{"formula": "tetragonal HfMnB2", "sg": "I41/amd", "xc": "ML-DFT-r2SCAN", "estimated band gap [eV]": 0.0}